Estimates for ideal, clean interfaces

Formula & Method & Remark & Work of separation (WoS) [J/m2] \\
\hline
Im-3m Na(100) on Fd-3m Ge(111) & estimated r2SCAN+rVV10 & this method failed a lab check: work of separation & 1.46 \\
Pm-3m SrMg(110) on P-3m1 Ta2C(01-11) & estimated r2SCAN+rVV10 & - & 1.93 \\
Pm$\bar{3}$m LiTl(111)/I4mm Pb$_{2}$ZrTiO$_{6}$(110) [perovskite (100)] & estimated r2SCAN+rVV10 & this method failed a lab check: work of separation & 1.5 \\
Fm$\bar{3}$m Al(110)/Pnma LaRhO$_{3}$(001) & estimated r2SCAN+rVV10 & this method failed a lab check: work of separation & 3.61 \\